These calculated values have been blurred a little, so none is exact

crystal; system; functional; remark; result
ferroelectric orthorhombic hafnium(IV) oxide; magnesium substitutional on hafnium adjacent to hydrogen at an interstitial site; approximate HSE06; the host may rearrange around Mg_Hf–H_i(+1); transition level above valence band (+1/-1) 1.1 eV
α-aluminum(III) oxide; carbon substitutional on oxygen adjacent to a hafnium substitutional on aluminum; approximate HSE06; "C_O–Hf_Al(+4) may not be converged; the host may rearrange around C_O–Hf_Al(+4)"; binding energy (positive if they attract) (C_O(+3) + Hf_Al(+1) → C_O–Hf_Al(+4)) -0.96 eV